Predictions of a model fitted to DFT for real and hypothetical materials (not calculations).

[ML-r²SCAN+rVV10] film of Cu(001) on ζ-Fe2N-structured Mo₂C(101) (remark: this method failed a lab check): work of separation = 3.4 J/m²
[ML-r²SCAN+rVV10] Rh(001) on TiC(001) (rock salt structure) (remark: this method failed a lab check): work of separation = 4.0 J/m²
[ML-r²SCAN+rVV10] Co(0001) on MoC(10−10) (tungsten carbide structure) (remark: this method failed a lab check): work of separation = 4.8 J/m²
[ML-r²SCAN+rVV10] film of Pt₃Sn(111) on MoSi-terminated A15-structured Mo₃Si(001) (remark: this method failed a lab check): work of separation = 3.8 J/m²